Estimated by a model fitted to DFT

| compound | space group | system | theory | remark | result |
|---|---|---|---|---|---|
| α-quartz GeO2 | P3_121 | sulfur–silicon defect pair (S_O–Si_Ge) | ML-predicted HSE06 | shallow levels aren't counted | (3+/4+) CTL above the VBM 0.04 eV |
| ZrHfO4 | Pc | gallium–tellurium defect pair (Ga_Hf–Te_O), ordered arrangement of the alloy atoms | ML-predicted HSE06 | shallow levels aren't counted | (3−/−) CTL above the VBM 5.31 eV |
| fluorite-type NiSi2 | Fm-3m | hydrogen interstitial migration | ML-r2SCAN | - | migration barrier 0.49 eV |
| monoclinic ZrO2 | P2_1/c | hafnium–potassium defect pair (Hf_Zr–K_Zr) | estimated HSE06 | - | complex binding energy (> 0 is attractive) for (Hf_Zr–K_Zr)⁺ formed from Hf_Zr⁰ + K_Zr⁺ -0.01 eV |
| HfO2 | Pca21 | In on Hf's site next to Se on O's site | surrogate HSE06 | - | complex binding energy (> 0 is attractive) for (In_Hf–Se_O)³⁺ formed from In_Hf⁻ + Se_O⁴⁺ 1.4 eV |
| rutile SnO2 | P4_2/mnm | calcium–zinc defect pair (Ca_Sn–Zn_Sn) | ML-HSE06 | shallow levels aren't counted | (0/+) CTL above the VBM 0.35 eV |
| 2H-WSe2 | P63/mmc | In on W's site next to N on Se's site | estimated HSE06 | - | complex binding energy (> 0 is attractive) for neutral defects 0.41 eV |
| Si2N2O | Cmc2_1 | rhenium–tungsten defect pair (Re_Si–W_Si) | surrogate HSE06 | - | complex binding energy (> 0 is attractive) for (Re_Si–W_Si)³⁻ formed from Re_Si⁻ + W_Si²⁻ -0.05 eV |
| diamond cubic Si | Fd-3m | silver–chlorine defect pair (Ag_Si–Cl_i) | estimated HSE06 | - | complex binding energy (> 0 is attractive) for (Ag_Si–Cl_i)⁻ formed from Ag_Si⁻ + Cl_i⁰ 1.45 eV |
| ZnTe | F-43m | copper–copper defect pair (Cu_Zn–Cu_i) | ML-estimated HSE06 | shallow levels aren't counted | (0/+) CTL above the VBM 0.01 eV |
| wurtzite AlN | P6_3mc | magnesium–silicon defect pair (Mg_Al–Si_N) | surrogate HSE06 | - | complex binding energy (> 0 is attractive) for neutral defects 2.23 eV |
| SiC | P63mc | In migration by the interstitial mechanism, 4H, charge +3 | ML-predicted r2SCAN | - | migration barrier 2.19 eV |